A fitted model's guesses (not calculations):

Q: What does ML-r²SCAN+U give for HfGePS6 (P21)?
A: The θ_Debye is 202 K.